According to ML-r2SCAN meta-GGA, hexagonal Ba-In-Ga compound Ba₂In₆Ga₃ (P-62m) has a bulk modulus of 42.5 GPa.
At the ML-r²SCAN with HSE06 band edges level, a Rh-for-Si substitution in rhombohedral MgLaSiPS₆ (R3) (at the allowed chemical potentials that minimize its formation energy) (remark: further charges may be stable) shows a formation energy with Fermi level in mid gap of 1.95 eV.
According to ML-HSE06 with spin–orbit coupling, In0.75Ga0.25As0.8125Sb0.1875/AlAs0.4375Sb0.5625 on In0.625Al0.375As(001) (remark: this method failed a lab check) has an electron barrier from the first layer into the second of 1.01 eV.
At the ML-r²SCAN with HSE06 band edges level, N vacancy in Mg2InPN4 (Pmn21) (remark: further charges may be stable) shows a transition level above valence band (0/-1) of 2.90 eV.